Rough figures, taken from calculations and perturbed at random.

Based on approximate r²SCAN (Ansatz, on a learned potential's structure, mesh ang: 32), the segregation energy per defect for a (10-12) grain boundary in Ru with C in hole 3 and S for its tight atom is estimated at about -1.3 eV.
With exchange and correlation described by approximate r²SCAN+rVV10 with HSE06 band edges, the hole barrier from the lower sheet into the upper for a BN/SnSe2 van der Waals heterostructure (remark: this method failed a lab check: barrier for holes) is 0.28 eV.
With exchange and correlation described by approximate HSE06 hybrid DFT, the segregation energy (from the interior of Ge) for Ge on (001) Si with Pb substitution for either Ge or Si at the interface (1.69×10¹⁴ cm⁻²) is 0.0 eV.
Entry for Si0.7La0.3O1.85 on top of GaN (remark: a learned potential made the glass): approximate r²SCAN with hybrid band edges hole barrier = about 1.71 eV.
The vacancy formation energy obtained with approximate r2SCAN meta-GGA for diffusion of Al-site Cr via Al vacancies in fcc Al (#225) (remark: The lowest form has the vacancy as far from the guest as the definition allows, so they may repel, and be kept together only by the definition) is about 1.0 eV.
For the Se-P pair (SeS–PS) in 2H-MoS2 (#194) (remark: P_S–Se_S(-1) has its parts in two layers), the approximate HSE06 hybrid DFT binding energy (positive if they attract) (between neutral defects) is about 0.30 eV.
Note on Fe migration by the interstitial mechanism in Ga2O3 (C2/m, β-phase, charge +2, unpaired electrons: 4): migration barrier (along [0 1 0]) with approximate r2SCAN meta-GGA is 0.34 eV.
At the approximate r²SCAN+rVV10 level, the work of separation for monoclinic Nb2O5 (100) with a cubic BN (110) overlayer is 1.30 J/m².
For a system consisting of the interface of Si0.5Ge0.5 on Ge(001) (remark: the alloy is an ordered stand-in), the approximate HSE06 hybrid DFT conduction band offset (Si0.5Ge0.5 less Ge) is -0.2 eV.
The migration barrier (along [0 1 0]) obtained with approximate HSE06 hybrid DFT for In hopping between interstitial positions in θ-Al2O3 (#12, q = +1) is about 1.2 eV.
Question: For Sb substituting for Ge in the amorphous Ti0.50(Si,Ge)0.50 contact film on Si0.5Ge0.5 (site 20 with 7 Ti, 1 Ge and 1 Si neighbors, wide sample 6), what is the shift of the electron barrier in approximate HSE06 + SOC? Answer: -0.02 eV.
The value we adopt for the approximate r²SCAN with HSE06 band edges hole barrier of the La/CdZnTe2 (110) metal-semiconductor junction (remark: this method failed a lab check: a barrier's change between two contacts on one III–V crystal; this method failed a lab check: a barrier's change between two nitrides or other such compounds on Si or Ge) is about 1.33 eV.
Method: approximate HSE06 hybrid DFT; property: segregation energy (from the interior of In0.5Ga0.5As); structure: the In0.5Ga0.5As/InP(001) heterojunction with an interfacial Cl interstitial (1.43×10¹⁴ cm⁻²) (remark: a nearly equal site gives another shift); value: 0.1 eV.
Approximate r²SCAN+rVV10 with HSE06 band edges puts the hole barrier for monoclinic Co2Al9 (001) on top of h-YInO3 (10-10) (remark: this method failed a lab check: a barrier's change between two metals on one substrate) at 3.79 eV.
Property: free energy of segregation to grain boundaries; system: vanadium solute in Mo at 500 K; approximate r2SCAN meta-GGA value: about 0.2 eV.
The short answer is that the approximate HSE06 + SOC segregation energy from the bulk for a-Ti0.50Si0.50/Si interface model 9 with Al_Si in plane 4 (site 4, 4 Si in the first shell) is -1.08 eV.
